Rough figures, taken from calculations and perturbed at random.

As for In migration by the interstitial mechanism in MoS2 (P63/mmc, bulk 2H, charge +1) (remark: r2SCAN's barrier changed by -0.25 eV from the smaller supercell to the larger, so it may not be converged in the cell's size), the E_mig within the (0 0 1) plane with approximate DFT (r2SCAN) comes out at about 1.4 eV.
In the approximate hybrid DFT (HSE06) description of Sn migration by the interstitial mechanism in GaP (F-43m, zinc-blende, charge 0), the migration barrier for 3D percolation is 1.03 eV.
Result for interstitial Zr (Zr_{i}) diffusion in diamond-cubic Si (Fd-3m, charge state +1, unpaired electrons: 3) (remark: If the spin changes on the way, to 1 unpaired electrons, the barrier in r2SCAN could be as low as 2.15 eV; If the spin changes on the way, to 1 unpaired electrons, the barrier in HSE06 could be as low as 2.20 eV), approximate DFT (r2SCAN) level, migration barrier for 3D percolation: 2.38 eV.
The approximate DFT (r2SCAN) E_mig within the (0 0 1) plane for interstitial H (H_{i}) diffusion in bulk 2H-MoS2 (P6_3/mmc, charge state -1) is about 0.20 eV.
As for interstitial He (He_{i}) diffusion in orthorhombic YF3 (Pnma, charge state 0), the [0 1 0] migration barrier with approximate DFT (r2SCAN) comes out at about 1.0 eV.
For V_{Zn}-mediated Al_{Zn} diffusion in zinc blende ZnSe (F-43m, charge state -1), approximate hybrid DFT (HSE06) gives the migration barrier for 3D percolation as 1.62 eV.
Note on interstitial B (B_{i}) diffusion in zinc blende GaSb (F-43m, charge state +1): migration barrier for 3D percolation with approximate DFT (r2SCAN) is about 0.68 eV.
The migration barrier for 3D percolation obtained with approximate hybrid DFT (HSE06) for interstitial Al (Al_{i}) diffusion in diamond-cubic C (Fd-3m, charge state +3) is 1.9 eV.
For interstitial Li (Li_{i}) diffusion in ordered zinc blende SiGe (F-43m, charge state +1), the migration barrier for 3D percolation expected from approximate hybrid DFT (HSE06) is 0.78 eV.
The short answer is that the approximate DFT (r2SCAN) E_mig within the (0 0 1) plane for interstitial Cr (Cr_{i}) diffusion in wurtzite AlN (P6_3mc, charge state 0) (remark: At the highest saddle the closed shell isn't the lowest electronic state; If the spin changes on the way, to 4 unpaired electrons, the barrier in r2SCAN could be as low as 1.31 eV; If the spin changes on the way, to 4 unpaired electrons, the barrier in HSE06 could be as low as 1.23 eV; If the spin changes on the way, to 2 unpaired electrons, the barrier in r2SCAN in the smaller cell could be as low as 1.58 eV) is 2.64 eV.
